crystal; space group; case; functional; result
ZnCd₂AsP; Cc; temperature: 300; ML-r2SCAN; r2SCAN-BTE orientationally averaged lattice thermal conductivity at 300 K in the isotopically pure limit 1.21 W/m·K
Ag₂Nb₄O₁₁; Pm; -; ML-r2SCAN; r2SCAN-BTE orientationally averaged lattice thermal conductivity at 300 K in the isotopically pure limit 1.37 W/m·K
CaHo2PdO5; P4/mbm; at 300 K; ML-r2SCAN; κL (isotopically pure) 2.66 W/m·K
MgMn₄O₁₀; Amm2; 300 K; ML-r2SCAN+U; κL (isotopically pure) 25.5 W/m·K
KYHf₂N₄; R3̄m; temperature: 300; ML-r2SCAN; r2SCAN-BTE orientationally averaged lattice thermal conductivity at 300 K in the isotopically pure limit 12.4 W/m·K
Mo₂(ZnO₄)(OH)₂; C2/c; 300 K; ML-r2SCAN+U; κL (isotopically pure) 3.7 W/m·K
MgNiO₂; Cmmm; 300 K; ML-r2SCAN; κL (isotopically pure) 37 W/m·K
CsRbMn₂As₂; C2; 300 K; ML-r2SCAN+rVV10; κL (isotopically pure) 1.89 W/m·K
Mg15Mn5Te16S4; R-3; at 300 K; ML-r2SCAN+rVV10; κL (isotopically pure) 1.87 W/m·K
KS₂AtO₈; C2/m; -; ML-r2SCAN; r2SCAN-BTE orientationally averaged lattice thermal conductivity at 300 K in the isotopically pure limit 0.89 W/m·K
GaAlSb₂; I4̄2d; -; ML-r2SCAN; r2SCAN-BTE orientationally averaged lattice thermal conductivity at 300 K in the isotopically pure limit 42 W/m·K
CaSc₈Zn₆O₁₉; P4₃2₁2; 300 K; ML-r2SCAN+U; κL (isotopically pure) 7.8 W/m·K
RbLuMg₆S₈; P3̄m1; temperature: 300; ML-r2SCAN; r2SCAN-BTE orientationally averaged lattice thermal conductivity at 300 K in the isotopically pure limit 9.2 W/m·K
Li₂Zn₅TiS₈; P2; 300 K; ML-r2SCAN; κL (isotopically pure) 8.1 W/m·K
Rb₂TlGaS₄; I4̄2m; -; ML-r2SCAN; r2SCAN-BTE orientationally averaged lattice thermal conductivity at 300 K in the isotopically pure limit 1.37 W/m·K
Cd4MgS5; I-4; at 300 K; ML-r2SCAN; κL (isotopically pure) 7.6 W/m·K
HIO₃ (hydrogen iodate); P6₃; 300 K; ML-r2SCAN; κL (isotopically pure) 2.29 W/m·K
Na₃Fe₂(NO₄)₃; R3̄; 300 K; ML-r2SCAN+U; κL (isotopically pure) 1.12 W/m·K
CsK₄Rb₃Mg₈P₈; P2₁/c; temperature: 300; ML-r2SCAN+rVV10; r2SCAN-BTE orientationally averaged lattice thermal conductivity at 300 K in the isotopically pure limit 1.34 W/m·K
Sr₂CaP₂; Ibam; -; ML-r2SCAN+rVV10; r2SCAN-BTE orientationally averaged lattice thermal conductivity at 300 K in the isotopically pure limit 1.91 W/m·K
BiGeSe₄; P3; temperature: 300; ML-r2SCAN+rVV10; r2SCAN-BTE orientationally averaged lattice thermal conductivity at 300 K in the isotopically pure limit 1.06 W/m·K
MgZn₄S₅; Cm; temperature: 300; ML-r2SCAN; r2SCAN-BTE orientationally averaged lattice thermal conductivity at 300 K in the isotopically pure limit 19.2 W/m·K
Ag₂MgSnTe₄; I4̄; temperature: 300; ML-r2SCAN+rVV10; r2SCAN-BTE orientationally averaged lattice thermal conductivity at 300 K in the isotopically pure limit 1.04 W/m·K
Al2RuO5; R-3; at 300 K; ML-r2SCAN; κL (isotopically pure) 14.5 W/m·K
Ca₂NdSbO₆; R3̄; 300 K; ML-r2SCAN; κL (isotopically pure) 2.49 W/m·K
W₉Se₁₃S₁₇; P1; 300 K; ML-r2SCAN+rVV10; κL (isotopically pure) 10.6 W/m·K
In₂₄PaV₇O₅₆; Fmm2; temperature: 300; ML-r2SCAN; r2SCAN-BTE orientationally averaged lattice thermal conductivity at 300 K in the isotopically pure limit 2.58 W/m·K
Ba2TeCl2; P-3m1; -; ML-r2SCAN+rVV10; r2SCAN-BTE orientationally averaged lattice thermal conductivity at 300 K in the isotopically pure limit 2.72 W/m·K
Cu3ZnO4; Pmn21; at 300 K; ML-r2SCAN; κL (isotopically pure) 12.7 W/m·K
KMgAsO₄·6H₂O; Pmn2₁; 300 K; ML-r2SCAN+rVV10; κL (isotopically pure) 1.65 W/m·K
BaH₂ (barium dihydride); Fm3̄m; temperature: 300; ML-r2SCAN; r2SCAN-BTE orientationally averaged lattice thermal conductivity at 300 K in the isotopically pure limit 11.5 W/m·K
CaMnPbF₉; P4/nmm; 300 K; ML-r2SCAN+U; κL (isotopically pure) 1.15 W/m·K